Surrogate-model predictions

According to ML-estimated r2SCAN+rVV10, P42/mnm CrO2(110) on P-3m1 Ag2F(01-11) has an ideal work of separation (W_sep) of 1.88 J m⁻².
At the ML-estimated r2SCAN+rVV10 level, LaPd3 (111) deposited on NiSb (0001) shows an ideal work of separation (W_sep) of 2.81 J m⁻².
At the ML-estimated r2SCAN+rVV10 level, V3Sb (110) deposited on LaCuOSe (102) (remark: this method failed a lab check: work of separation) shows an ideal work of separation (W_sep) of 2.71 J m⁻².
According to ML-estimated r2SCAN+rVV10, CoGe (001) deposited on SrIn2P2 (0001) (remark: this method failed a lab check: work of separation) has an ideal work of separation (W_sep) of 2.82 J m⁻².